Output of a DFT surrogate for real and hypothetical materials

amorphous As28Sb31Se17Te24 | an ML model of a learned potential | ρ: 5.50 g/cm^3
amorphous Si₂₆.₅Al₉.₈O₅₅.₄N₈.₃ | an ML model of a learned potential | ρ: 2.46 g/cm^3
amorphous S-As-Sb-Te (22 at.% As, 14 at.% Sb and 5 at.% Te, balance S) | an ML model of a learned potential | ρ: 3.52 g/cm^3
amorphous Te-Ge-Al-As (20 at.% Ge, 19 at.% Al and 3 at.% As, balance Te) | an ML model of a learned potential | ρ: 4.94 g/cm^3
melt-quenched amorphous Si0.72Al0.28O0.989N0.581 | an ML model of a learned potential | ρ: 2.70 g/cm^3
amorphous Sb53Ta47 oxide | an ML model of a learned potential | ρ: 5.44 g/cm^3
amorphous As31Ga12Si9Se48 | an ML model of a learned potential | ρ: 4.17 g/cm^3
amorphous Mg-Si-La-Al-O (cation ratio Mg:Si:La:Al = 63:23:9:5) | an ML model of a learned potential | ρ: 3.33 g/cm^3